Surrogate-model predictions

cubic V₃Ge(100) with a tetragonal HfH₂(112) overlayer by ML-predicted r²SCAN+rVV10 => separation work 3.9 J/m2